Q: What does ML-r2SCAN give for rhombohedral Na₃SrMnN₃ (R3̄, rhombohedral) (300 K)?
A: The median τ_ph (heat carriers) is 9 ps.

Task: estimate the ML-r2SCAN result for NiIn2Se4 (P-42m) (at 300 K).
Answer: median τ_ph (heat carriers) 23 ps

Q: What does ML-r2SCAN+rVV10 give for triclinic Ga₂Hg₃Mo₉Se₁₈S₂ (P1̄, triclinic) (300 K)?
A: The median τ_ph (heat carriers) is 19 ps.

Q: What does ML-r2SCAN give for trigonal SrCuGaN₂ (P3m1, trigonal) (300 K)?
A: The median τ_ph (heat carriers) is 8 ps.

Task: estimate the ML-r2SCAN result for cubic CdCl₂ (Fm3̄m, cubic) (300 K).
Answer: median τ_ph (heat carriers) 5 ps

Q: What does ML-r2SCAN+rVV10 give for tetragonal MgCd₂ZnTe₄ (I4̄, tetragonal) (300 K)?
A: The median τ_ph (heat carriers) is 91 ps.

Task: estimate the ML-r2SCAN result for orthorhombic Zn₂GeP₄ (Pnma, orthorhombic) (300 K).
Answer: median τ_ph (heat carriers) 52 ps

Task: estimate the ML-r2SCAN+rVV10 result for orthorhombic SrTm₂Se₄ (Pnma, orthorhombic) (300 K).
Answer: median τ_ph (heat carriers) 11 ps

Task: estimate the ML-r2SCAN result for ZrPtGe (F-43m) (at 300 K).
Answer: median τ_ph (heat carriers) 23 ps

Q: What does ML-r2SCAN+U give for monoclinic Li₃VF₆ (C2/c, monoclinic) (300 K)?
A: The median τ_ph (heat carriers) is 2.9 ps.

Task: estimate the ML-r2SCAN+U result for tetragonal MgSi₅O₈ (I4̄m2, tetragonal) (300 K).
Answer: median τ_ph (heat carriers) 5 ps

Q: What does ML-r2SCAN give for monoclinic AlGaCu₂Sn₄P₈ (P2₁/m, monoclinic) (300 K)?
A: The median τ_ph (heat carriers) is 71 ps.